SrB2 (space group P6/mmm, No. 191), B_i diffusion, path: the easiest by ML-r2SCAN on a learned potential's paths -> migration energy 0.90 eV
amorphous Sn3Te93Se4 by ML-r2SCAN+rVV10 (remark: a learned potential made the glass) -> density ρ 5.78 g cm⁻³
Ge3PO4F3 (space group R3, No. 146), pair of F_O and O_F antisite defects, charge: 0 by ML-r²SCAN -> formation energy of a close antisite pair 1.18 eV
monolayer HfS2 on ZrC(100) by ML-r2SCAN+rVV10 -> work per unit area to rigidly separate the interface 0.76 J/m2
PtNa2H4 (space group I4/mmm, No. 139) by ML-r²SCAN (remark: without LO-TO splitting) -> highest phonon wavenumber at q = 0 (without LO–TO splitting) 2148 cm⁻¹
monoclinic zinc metavanadate (10-1) contacted by monoclinic CuAl(001) by ML-r2SCAN+rVV10 with HSE06 band edges (remark: this method failed a lab check) -> Schottky barrier height for electrons 0.48 eV
A15 W, Ru at infinite dilution by ML-r²SCAN -> impurity solution energy relative to its pure element 0.11 eV
(001) Y4Si2O7S3 surface (space group I41/amd, No. 141), from the bulk band edges by ML-HSE06 -> ionization energy 6.63 eV